At the ML model of a learned potential level, a-SiO2-La2O3-Al2O3 (27.8 mol% La2O3 and 4.6 mol% Al2O3, balance SiO2) shows a ρ_mass of 4.2 g cm⁻³.
At the ML-DFT-r2SCAN level, CdC2 in I4/mmm, #139 shows a static εr of 9.
At the ML-DFT-r2SCAN level, amorphous In63Sn19Ga11Zn7 oxide (remark: a learned potential made the glass) shows an ε(0) of 15.
At the ML model of a dielectric-dependent hybrid+SOC level, β-Al0.75In0.25GaO3/β-Al1.5Ga0.5O3 on β-Al0.25Ga1.75O3(−201) (remark: this method failed a lab check) shows a CBM of β-Al1.5Ga0.5O3 relative to β-Al0.75In0.25GaO3 of 0.7 eV.
At the ML-r2SCAN and r2SCAN+rVV10 level, Ba2Ga2O2Te3 in C2/m, #12 shows a static εr of 13.
According to ML-HSE06+SOC, CdS0.5Se0.5/In0.8125Al0.0625Ga0.125As on GaSb(001) (remark: this method failed a lab check) has a CBM of In0.8125Al0.0625Ga0.125As relative to CdS0.5Se0.5 of -0.3 eV.
According to an ML model of a dielectric-dependent hybrid+SOC, PbTi0.25Ge0.75O3/KTaO3, coherently strained to (001)-oriented Ba0.5Ca0.5SnO3 (remark: this method failed a lab check) has a CBM of KTaO3 relative to PbTi0.25Ge0.75O3 of 0.4 eV.
According to ML-r2SCAN+rVV10 with HSE06 band edges, the single-layer GaSe/TiN(100) interface (remark: this method failed a lab check) has an electron injection barrier of 0.3 eV.
At the ML-RPBE level, BaMg2Al3(001) in C2/m, #12 shows an OH adsorption energy (RPBE) of -1.4 eV.
At the ML-r2SCAN+rVV10 level, orthorhombic CaSc2O4(001) on monoclinic HfSe3(001) (remark: this method failed a lab check) shows an interfacial work of separation of 0.4 J/m2.
At the ML-DFT-r2SCAN level, amorphous Fe49Li42Sn9 oxide (remark: a learned potential made the glass) shows an ε(0) of 13.
At the ML-HSE06+SOC level, Al0.1875Ga0.8125As/Zn0.375Cd0.625S, coherently strained to (001)-oriented GaAs (remark: this method failed a lab check) shows a VBM of Al0.1875Ga0.8125As relative to Zn0.375Cd0.625S of 1.4 eV.
At the ML-DFT-HSE06 level, LaAlAs in Cmcm shows an estimated band gap of 0.0 eV.
At the ML-r2SCAN with HSE06 band edges level, PdAs2 in contact with CdTe(001) (remark: this method failed a lab check) shows an electron injection barrier of 0.6 eV.
According to ML-DFT-r2SCAN, Li4Mo3N5 in P63/mmc has a bulk elastic modulus of 188 GPa.
According to ML-DFT-r2SCAN, an amorphous SiO2/HfO2 stack with an oxide layer whose cations are 75% molybdenum and 25% lead (remark: a learned potential made the glass; this method failed a lab check; the HfO2 is largely crystalline) has a ΔVth of -0.47 V.
At the ML-DFT-r2SCAN level, KAl2SbO6 in C2/m, #12 shows a CBM effective mass of 0.5 m_e.
At the ML model of a dielectric-dependent hybrid+SOC level, β-Al1.5Ga0.5O3/β-AlIn0.5Ga0.5O3, coherently strained to (−201)-oriented β-Al0.75In0.5Ga0.75O3 (remark: this method failed a lab check) shows a VBM of β-Al1.5Ga0.5O3 relative to β-AlIn0.5Ga0.5O3 of -0.5 eV.
At the ML model of a learned potential level, a-La2O3-TiO2-Ta2O5 (34.6 mol% La2O3 and 15.8 mol% Ta2O5, balance TiO2) shows a ρ_mass of 6.0 g cm⁻³.
According to ML-r2SCAN+rVV10 with HSE06 band edges, β-Ta2N(0001) on hexagonal GaSb(10-10) (remark: this method failed a lab check) has an electron injection barrier of 0.5 eV.
At the ML-r2SCAN with HSE06's shift level, a-Ge7P7Se86 (remark: a learned potential made the glass; this method failed a lab check) shows an estimated optical band gap Eg from the Tauc plot of 1.6 eV.
According to ML-DFT-r2SCAN, MgScZrS4(211) in Imma, #74 has a specific surface energy of 0.7 J/m2.
According to ML-r2SCAN+rVV10, Ac15Zn4C6I6Br33 in P-1, #2 has a shear modulus of 13 GPa.
At the ML-DFT-r2SCAN level, CdInAlTe4 in I-4, #82 shows a static εr of 11.
At the ML-r2SCAN+rVV10 level, the single-layer MoSe2/W(110) interface shows an unrelaxed separation energy per unit area of 1.5 J/m2.
At the ML-DFT-r2SCAN level, LiZnIrF6 in P-31c, #163 (remark: without LO-TO splitting) shows a maximum zone-center phonon frequency (no LO-TO splitting) of 577 cm⁻¹.
At the ML-HSE06+D3 level, TlPb2InBr6 in R3, #146 shows an estimated band gap of 3.1 eV.
At the ML-r2SCAN+rVV10 with HSE06 band edges level, the single-layer WSi2N4/TiN(110) interface (remark: this method failed a lab check) shows an electron injection barrier of 0.1 eV.
According to ML-r2SCAN+rVV10, a film of Cu(111) on ThO2(110) (fluorite structure) (remark: this method failed a lab check) has an interfacial work of separation of 0.9 J/m2.
According to ML-DFT-r2SCAN, Ba5Ga4(001) in C2/m, #12 has a specific surface energy of 0.4 J/m2.
At the ML-r2SCAN+U+rVV10 level, Hg3NiS2F6 in C2/m, #12 shows a CBM effective mass of 1.0 m_e.
At the ML-r2SCAN+rVV10 level, KBaI3(010) in Cmcm, #63 shows a specific surface energy of 0.2 J/m2.